ML-r2SCAN gives triclinic Sr3CaMn2W2O12 (P1, triclinic) an electronic permittivity of 4.8. ML-HSE06 predicts that rhombohedral YRhO3 (R-3, rhombohedral) has an electronic permittivity of 5.2. ML-r2SCAN predicts that triclinic Li4Bi2O5 (P-1, triclinic) has an electronic permittivity by r2SCAN of 4.1. ML-r²SCANh gives rhombohedral LiMgTiTaO6 (R3, rhombohedral) an electronic permittivity of 4.2. ML-r2SCAN gives trigonal Rb3DyV2O8 (P-3m1, trigonal) an electronic permittivity of 3.2. ML-HSE06 gives orthorhombic HfGd2O5 (Cmcm, orthorhombic) an electronic permittivity of 3.5. ML-r²SCAN and HSE06 gives orthorhombic CuAl2Sn2O7F2 (Pnma, orthorhombic) an electronic permittivity of 3.2. ML-HSE06 predicts that NaMnF3 (P21/c) has an electronic permittivity of 2.1. ML-r²SCAN+U and HSE06 predicts that tetragonal Ba2CoGe2O7 (P-421m, tetragonal) has an electronic permittivity of 3.0. ML-HSE06 predicts that monoclinic Nb2O5 (niobium pentoxide) (C2/c, monoclinic) has an electronic permittivity of 5.2. ML-HSE06 gives Ca2W3O8 (P21) an electronic permittivity of 5.0. ML-r2SCAN gives Ra2SnOF6 (Cc) an electronic permittivity of 2.5. ML-HSE06 gives trigonal Ba5Se4S (P-31c, trigonal) an electronic permittivity of 4.6. ML-r²SCAN+rVV10 and HSE06 gives orthorhombic CsTlFe2S4 (Pmm2, orthorhombic) an electronic permittivity of 5.7. ML-HSE06 gives tetragonal CaNi2V2O8 (I41cd, tetragonal) an electronic permittivity of 4.2. ML-HSEsol gives tetragonal Li2HgGeSe4 (I-42m, tetragonal) an electronic permittivity of 6.1. ML-HSE06 gives monoclinic Fe(H2PO4)2·2H2O (P21/c, monoclinic) an electronic permittivity of 2.4. ML-r²SCAN and HSE06 gives triclinic Si3TeH32N8F24 (P-1, triclinic) an electronic permittivity of 2.0. ML-r2SCAN gives rhombohedral B (boron) (R-3m, rhombohedral) an electronic permittivity of 9. ML-r²SCAN+U and HSE06 predicts that rhombohedral Sr6Fe5O15 (R32, rhombohedral) has an electronic permittivity of 5.3. ML-HSE06 predicts that monoclinic MgGa4O7 (C2/c, monoclinic) has an electronic permittivity of 3.1. ML-r2SCAN predicts that tetragonal InZrSbO6 (P42nm, tetragonal) has an electronic permittivity of 4.2. ML-HSE06 gives rhombohedral YScO3 (yttrium scandate) (R3c, rhombohedral) an electronic permittivity of 3.9. ML-r2SCAN predicts that cubic Ba2Ge (Fm-3m, cubic) has an electronic permittivity by r2SCAN of 14. ML-r2SCAN predicts that orthorhombic Mg2Ta3In3SiO16 (Imma, orthorhombic) has an electronic permittivity of 4.3. ML-r2SCAN gives monoclinic Tl(OH)2Br (P21/m, monoclinic) an electronic permittivity of 4.3. ML-r²SCAN+U and HSE06 gives orthorhombic CsGdZnO3 (Cmcm, orthorhombic) an electronic permittivity of 3.4. ML-r2SCAN predicts that monoclinic Y7H2O7F5 (C2/m, monoclinic) has an electronic permittivity of 3.4. ML-r²SCAN+rVV10 and HSE06 predicts that triclinic Ce4N4Cl3F (P-1, triclinic) has an electronic permittivity of 6.3. ML-HSE06 predicts that triclinic SbClF8 (P-1, triclinic) has an electronic permittivity of 2.1. ML-r2SCAN gives triclinic Rb6PbC6O13 (P-1, triclinic) an electronic permittivity of 2.5. ML-HSE06 gives monoclinic NbAlMoPtO9 (P21, monoclinic) an electronic permittivity of 5.9.